Surrogate-model predictions

We ran ML-predicted r2SCAN+rVV10 on IrO₂(100)/HfH₂(101) and found that its work of interfacial separation is 4.65 J m⁻².